La4MnIr2 [C2/m] | ML-r2SCAN | highest plasma frequency: 2.5 eV
LiMgInW3O12 [P21] | ML-r2SCAN + SOC | conduction spin splitting: 31 meV
Co5SiNiPt6 [P4/mmm] | ML-r2SCAN | lowest plasmon: 21 eV
Mn3Cu2RuO10 [I212121] | ML-r2SCAN+U | elastic constant (C33): 277 GPa
BaAg3Ca2 [P6/mmm] | ML-r2SCAN | interband ε2 (1.5 eV): 14
TiMnH4 [P4/mmm] | ML-r2SCAN | daylight through a 10 nm film: 29 %
Sr4ZnRe2O12 [R-3m] | ML-r2SCAN + SOC | conduction spin splitting coefficient α: 0.000 eV Å
ZnNiF6 [R-3], (21-34) surface | ML-r2SCAN+U | estimated gap at face: 1.3 eV